Values estimated by a neural network for possibly hypothetical materials:

With ML-HSE06, we obtain for K2TlNiF6 [R-3] an estimated bandgap of 1.75 eV.
Calculations on the MgRh/3C-SiC(110) metal-semiconductor junction with ML-r2SCAN yield an energy per unit interface area of 1.55 J/m2.
Calculations on Lu2Sc3Al3Ga8O24 [Pm-3m] with ML-r2SCAN yield an effective mass of holes of 2.85 m0.
With ML-r²SCAN+rVV10, we obtain for the (110) surface of PdTe [#14] a surface formation energy of 0.63 J/m2.